Surrogate-model predictions

diamond-cubic Ge, phosphorus at a germanium site paired with a Cl_i interstitial
functional: surrogate HSE06
binding energy (positive if they attract) (P_Ge(+1) + Cl_i(0) + e⁻ → P_Ge–Cl_i(0)): 0.68 eV

2H-WS2, nearest-neighbour pair of substitutional As on the S site and the N-on-S substitution
functional: ML-predicted HSE06
binding energy (positive if they attract) (between neutral defects): 0.43 eV

monoclinic HfO2 (P21/c), one Mg atom in place of a host Hf atom with Mn substituting for Hf as its nearest neighbour
functional: ML-HSE06
charge-neutral pair binding energy: 0.74 eV

hexagonal La2O3, Ge_La substitutional defect in the first coordination shell of an extra Li atom between lattice sites
functional: ML-HSE06
neutral-state association energy: 2.88 eV